Calculated results with some random noise added

We ran approximate HSE06 on the Mg-on-Si substitution immediately neighbouring interstitial Li in α-quartz SiO2 and found that its +1/0 ionization level above the VBM is 0.95 eV. When the Si_Hf-W_Hf complex in monoclinic HfO2 is calculated with approximate HSE06, the +1/0 charge-state transition energy above the VBM is 3.74 eV.